ML estimates (not simulated directly).

ML-r2SCAN+rVV10 gives monoclinic LaOAs in Cm, monoclinic a resistivity times mean free path of 117 ×10⁻¹⁶ Ω m².
ML-r²SCAN gives orthorhombic Y3PdAl4 in Pmmn, orthorhombic a resistivity times mean free path of 27.3 ×10⁻¹⁶ Ω m².
ML-r²SCAN predicts that rhombohedral LaPt4CuGa2 in R-3m, rhombohedral has a resistivity times mean free path of 15.6 ×10⁻¹⁶ Ω m².
ML-r²SCAN gives tetragonal Rh4WIr5 in P4/mmm, tetragonal a resistivity times mean free path of 5.57 ×10⁻¹⁶ Ω m².
ML-r²SCAN predicts that tetragonal V2PtAl in P4/mmm, tetragonal has a resistivity times mean free path of 11.7 ×10⁻¹⁶ Ω m².
ML-r²SCAN predicts that tetragonal Y3Sc10Bi3Se2 in P-42_1m, tetragonal has a resistivity times mean free path of 40.5 ×10⁻¹⁶ Ω m².
ML-r²SCAN predicts that monoclinic Cr4NiS3 in P2/c, monoclinic has a resistivity times mean free path of 56.5 ×10⁻¹⁶ Ω m².
ML-r²SCAN gives YCo2In5 in Immm a resistivity times mean free path of 27.4 ×10⁻¹⁶ Ω m².
ML-r²SCAN gives Sc3ZrSn12 in P4/mmm a resistivity times mean free path of 13.3 ×10⁻¹⁶ Ω m².
ML-r²SCAN predicts that tetragonal SbNi2Ga2 in P4/nmm, tetragonal has a resistivity times mean free path of 11.3 ×10⁻¹⁶ Ω m².
ML-r²SCAN gives tetragonal Sr2Ni4TeS in P4/mmm, tetragonal a resistivity times mean free path of 22.4 ×10⁻¹⁶ Ω m².
ML-r²SCAN predicts that YPt2AuGa2 in P-3m1 has a resistivity times mean free path of 11.8 ×10⁻¹⁶ Ω m².
ML-r²SCAN predicts that SrY14Mg in P4/mmm has a resistivity times mean free path of 40.6 ×10⁻¹⁶ Ω m².
ML-r2SCAN+rVV10 predicts that Se3YSb2 in Ibam has a resistivity times mean free path of 28.4 ×10⁻¹⁶ Ω m².
ML-r2SCAN+U+rVV10 gives monoclinic Ag4SF2 in P2_1/c, monoclinic a resistivity times mean free path of 409 ×10⁻¹⁶ Ω m².
ML-r2SCAN+rVV10 predicts that orthorhombic Ta4VSe10 in Cmcm, orthorhombic has a resistivity times mean free path of 51.0 ×10⁻¹⁶ Ω m².
ML-r²SCAN predicts that tetragonal Ca2Ag3ZnIn4 in P-4m2, tetragonal has a resistivity times mean free path of 12.5 ×10⁻¹⁶ Ω m².
ML-r2SCAN+rVV10 predicts that Ba5Cd2Sn2Sb4O3 in C2/m has a resistivity times mean free path of 394 ×10⁻¹⁶ Ω m².
ML-r²SCAN gives Er3Ni19C10 in C2/m a resistivity times mean free path of 25.2 ×10⁻¹⁶ Ω m².
ML-r²SCAN gives tetragonal Mg3Al9Zn7Pt7 in I4/mmm, tetragonal a resistivity times mean free path of 15.9 ×10⁻¹⁶ Ω m².
ML-r²SCAN gives cubic Mg2Fe2NiGe3Pd2 in P23, cubic a resistivity times mean free path of 31.3 ×10⁻¹⁶ Ω m².
ML-r²SCAN gives monoclinic Mn6SiS5 in C2/m, monoclinic a resistivity times mean free path of 52.7 ×10⁻¹⁶ Ω m².
ML-r²SCAN gives Pd7Cu4In in P-1 a resistivity times mean free path of 13.9 ×10⁻¹⁶ Ω m².
ML-r²SCAN gives trigonal Th5IrGa3P3 in P3m1, trigonal a resistivity times mean free path of 33.9 ×10⁻¹⁶ Ω m².